These calculated values have been blurred a little, so none is exact

Calculations on the La_Hf-Ta_Hf complex in polar orthorhombic HfO2 with approximate HSE06 (remark: some electrons of La_Hf–Ta_Hf(-4) may be the host's own; La_Hf–Ta_Hf(-4) may not be converged; some electrons of La_Hf–Ta_Hf(-5) may be the host's own; La_Hf–Ta_Hf(-5) may not be converged) yield a (-4/-5) level measured from the valence band maximum of 5.47 eV.